Rough figures, taken from calculations and perturbed at random

[approximate HSE] baddeleyite-type HfO2, complex formed by a barium-for-hafnium substitution and a sulfur-for-oxygen substitution: E_bind (Ba(Hf)^2- + S(O)^0 → (Ba(Hf)–S(O))^2-, positive if bound) = 0.91 eV